# ML estimates for materials that may not exist

Crystal; Space group; Case; Theory; Remark; Result
AgCuZnSiS4; P-1; -; ML-r²SCAN; -; static permittivity 8.9
SrNp3Mn3Tl3Se12; P2_1/m; -; ML-r²SCAN+rVV10; -; energy of formation -1.26 eV/atom
amorphous Al2O3–GeO2 (40.8 mol% Al2O3, 59.2 mol% GeO2); -; -; ML-r²SCAN; a learned potential made the glass; static dielectric constant 8.6
amorphous GeO2–Bi2O3–La2O3–SiO2 (80.9 mol% GeO2, 6.7 mol% Bi2O3, 5.6 mol% La2O3, 6.7 mol% SiO2); -; -; ML-r²SCAN+rVV10; a learned potential made the glass; Young's modulus 55 GPa
Sc2Pt on Ge(111); -; -; ML-r²SCAN with HSE06 band edges; this method failed a lab check; electron barrier 0.33 eV
Ca5Ge3/Ge(110) metal-semiconductor junction; -; -; ML-r²SCAN with HSE06 band edges; this method failed a lab check; electron barrier 0.65 eV
SrCa2Pt; Cmcm; -; ML-r²SCAN; -; bulk modulus 27.4 GPa
potassium fluorogermanate; Fdd2; -; ML-DD-RSH-CAM with spin-orbit coupling; -; estimated band gap 11.26 eV
LiThF5; I4_1/a; -; ML-HSE06+D3; -; estimated band gap 9.56 eV
Ti10Ga3Sb3; Fmm2; -; ML-r²SCAN; -; shear modulus 76 GPa
Pm-3m TiRu(100) on F-43m GaSb(110); -; -; ML-r²SCAN+rVV10 with HSE06 band edges; this method failed a lab check; electron barrier 0.54 eV
Mn6Zn4Ni10Te2S3F30; Fd-3m; -; ML-r²SCAN+U; -; energy of formation -2.17 eV/atom
molybdic oxide; P2_1/m; sulfur atom occupying an oxygen lattice site; ML-r²SCAN+rVV10 with HSE06 band edges; further charges may be stable; transition level above valence band (0/-1) 2.77 eV
Sr6Tb12Bi2Te15Se6; P212121; -; ML-r²SCAN; 4f levels left out; estimated band gap 0.76 eV
MnZn3Al; P2_1/c; (010) facet; ML-r²SCAN; -; surface energy 1.11 J/m2
BaNiZn; Pnma; (001) surface; ML-r²SCAN; -; surface energy 0.44 J/m2